Values estimated by a neural network for real and hypothetical materials (not first-principles results):

SiO<sub>2</sub> with a BaMn metal gate was studied in ML-r²SCAN (remark: a learned potential made the glass; this method failed a lab check), where its gate electrode EWF equals 2.82 eV.